Task: estimate the ML-r²SCAN+rVV10 with HSE06 band edges result for the Co(10-10)/GaSe monolayer junction (remark: this method failed a lab check).
Answer: E_c − E_F at the interface 0.8 eV

Q: What does ML-r²SCAN+rVV10 with HSE06 band edges give for the NbS2/ZrNCl monolayer junction (remark: this method failed a lab check)?
A: The E_c − E_F at the interface is 1.7 eV.

Task: estimate the ML-r²SCAN+rVV10 with HSE06 band edges result for the NbC(100)/MoTe2 monolayer junction (remark: this method failed a lab check).
Answer: E_c − E_F at the interface 0.3 eV

Task: estimate the ML-r²SCAN+rVV10 with HSE06 band edges result for the VTe2/TiS3 monolayer junction (remark: this method failed a lab check).
Answer: E_c − E_F at the interface 0.4 eV